Surrogate-model predictions

| Compound | Method | Remark | Work of separation [J m-2] |
|---|---|---|---|
| cubic LaSn₃ (110) deposited on cubic Fe₃O₄ (110) | estimated r²SCAN+rVV10 | - | 1.6 |
| rutile-type GeO₂ (101)–Na (110) interface | estimated r²SCAN+rVV10 | this method failed a lab check: a work of adhesion's change between two substrates | 2.7 |
| monoclinic Pt₃Si (111̄) deposited on tetragonal Ti₂N (210) | estimated r²SCAN+rVV10 | - | 4.5 |
| cubic YB₁₂ (110) deposited on cubic C (110) | estimated r²SCAN+rVV10 | this method failed a lab check: work of separation | 5.5 |